compound	symmetry	system	theory	remark	result
Si$_{0.75}$Ge$_{0.25}$/MgS$_{0.8125}$Se$_{0.1875}$ heterojunction grown on InP(001)	-	-	ML-HSE06 + spin-orbit coupling	this method failed a lab check	hole barrier from the first layer into the second 2.2 eV
As4 Pb11 Ru1 S8	No. 155	-	ML-r2SCAN+rVV10	-	predicted band gap 0.2 eV
Ag1 O12 Zn5	No. 12	-	ML-r2SCAN+U+rVV10	-	mean electron effective mass 4 m_e
Al3 Bi1 Te6(0 0 1) slab	No. 139	-	ML-DFT (r2SCAN)	-	ionization energy 5.2 eV
Ti5Ir4Pt	P4/mmm	-	ML-DFT (r2SCAN)	-	formation energy -0.9 eV/atom
Ti4CuZn3	P4/mmm	-	ML-DFT (r2SCAN)	-	predicted band gap 0.0 eV
a-Be$_{0.5}$Ga$_{0.5}$O$_{0.76}$Mg$_{0.33}$/Si heterojunction	-	-	ML-r2SCAN with hybrid band edges	a learned potential made the glass; this method failed a lab check	electron barrier 0.9 eV
PtSn$_2$ (111)/ScAlN$_2$ (100) [wurtzite (11-20)] contact	-	-	ML-r2SCAN+rVV10 with HSE06 band edges	this method failed a lab check	electron barrier 2.2 eV
Si/Ge$_{0.96875}$Sn$_{0.03125}$ heterojunction grown on Ge$_{0.96875}$Sn$_{0.03125}$(001)	-	-	ML-HSE06 + spin-orbit coupling	this method failed a lab check	hole barrier from the first layer into the second -0.5 eV
Al1 N1 O1 Zn1	No. 84	interchange of one N atom and one Zn atom, charge: 0	ML-DFT (r2SCAN)	-	energy to exchange two nearby atoms 7.5 eV
Ba3CaGeN4	Pnna	-	ML-hybrid DFT (HSE06)	-	predicted band gap 2.2 eV
B1 Ba1 Ge1 Rh3	No. 63	-	ML-DFT (r2SCAN)	-	plasma energy in r2SCAN 2.6 eV